Li3In(BO3)2(10-2) surface (P21/c, no. 14) was studied in ML-r²SCAN, where its surface energy equals 0.78 J/m2.